A fitted model's guesses for materials that may not exist (not first-principles results).

Calculations on Al2MgO2 [P21/m] with ML-r2SCAN yield an enthalpy of formation of -2.2 eV per atom.
Calculations on SnSe3 [C2/m] with ML-r2SCAN yield an enthalpy of formation of -0.2 eV per atom.